Estimated by a model fitted to DFT

compound	symmetry	case	theory	remark	result
zinc-blende ZnSe	-	complex of carbon replacing a zinc atom and fluorine on the selenium site	ML-estimated HSE06	-	E_B (neutral) 1.93 eV
silicon	-	single Ga atom replacing Si immediately neighbouring Cu occupying one Si site	ML-predicted HSE06	shallow levels aren't counted	E_C − ε(0/-1) 0.6 eV
4H-SiC	P63mc	Cl substituting for C paired with a S atom occupying a C site	estimated HSE06	-	complex binding energy with E_F at the valence band's top -2.42 eV
ZrSiO4	I41/amd	C substituting for Zr next to a Re_Si substitution	ML-HSE06	shallow levels aren't counted	-3/-4 charge-state transition energy above the VBM 6.09 eV
zinc-blende CdTe	-	complex of S in place of one Te atom and an extra, interstitial F atom	ML-estimated HSE06	-	pair binding energy for a Fermi level at the conduction band's bottom 0.16 eV
beta-Ga2O3	-	one Fe atom in an interstitial position directly beside one As atom in place of a host Ga atom	estimated HSE06	-	binding energy associated with As_Ga(+2) + Fe_i(+1) → As_Ga–Fe_i(+3) -0.84 eV
monoclinic HfO2	P21/c	Ag_Hf-Cu_i complex	ML-estimated HSE06	-	pair binding energy (Ag_Hf(-3) + Cu_i(+2) → Ag_Hf–Cu_i(-1)) 2.37 eV
bixbyite Sc2O3	-	O-site F with an adjacent O vacancy carrying total charge +1	ML-estimated r2SCAN	-	migration enthalpy 2.67 eV